| Compound | Symmetry | Method | High-frequency dielectric constant |
|---|---|---|---|
| triclinic Mg3MnGe4F16 | P-1, No. 2 | ML-r2SCAN and r2SCAN+rVV10 | 2.52 |